These calculated values have been blurred a little, so none is exact.

Q: What is the approximate DFT (r2SCAN) segregation energy (from the interior of Ge) for GaAs on Ge(110) with Sb incorporated on Ge sites at the interface (1.46·10¹⁴ at./cm²)? A: -0.03 eV.
Entry for Ag(001) bonded to ZrSi(210): approximate r2SCAN+rVV10 work of separation = 2.4 J/m².
Here the segregation energy (from the interior of Si0.5Ge0.5) for Bi in place of Ge or Si at the interface of Si0.5Ge0.5 on Si(001) (0.84×10¹⁴ per cm²) (remark: the alloy is an ordered stand-in) is given by approximate DFT (r2SCAN) as 0.0 eV.
Here the segregation energy (from the interior of Al0.5Ga0.5As) for Cd in place of Al or Ga at the interface of Al0.5Ga0.5As on GaAs(001) (1.56×10¹⁴ per cm²) is given by approximate hybrid DFT (HSE06) as about -0.06 eV.
For Si migration by the interstitial mechanism in ZnO (P63mc, wurtzite, charge +4), the migration barrier (within the (0 0 1) plane) at the approximate hybrid DFT (HSE06) level of theory is about 2.63 eV.
The short answer is that the approximate hybrid DFT (HSE06) binding energy (positive if they attract) (between neutral defects) for the F_O–V_O complex in ferroelectric orthorhombic HfO2 is about 0.53 eV.
When interstitial Cu at the In0.5Ga0.5As/InP(001) interface (1.43·10¹⁴ at./cm²) is treated with approximate hybrid DFT (HSE06), the segregation energy (from the interior of InP) is 0.05 eV.
The approximate DFT (r2SCAN) data give the binding energy (positive if they attract) (Se_P(+1) + H_i(-1) → Se_P–H_i(0)) for the Se_P–H_i complex in zinc-blende InP (No. 216) as about 0.73 eV.
What does approximate hybrid DFT (HSE06) give for the transition level below conduction band (-1/-2) of B on Si's site next to Ga on Si's site in diamond cubic Si (Fd-3m)? 0.59 eV.
For the binding energy (positive if they attract) (between neutral defects) of the O_C–S_C complex in 4H-SiC, approximate hybrid DFT (HSE06) yields about 0.5 eV.
Method: approximate hybrid DFT (HSE06); property: binding energy (positive if they attract) (Fermi level at mid-gap); structure: the P_Si–V_Si complex in 4H-SiC (No. 186) (remark: P_Si–v_Si can rearrange into a lower defect; v_Si can rearrange into a lower defect); value: about 0.49 eV.
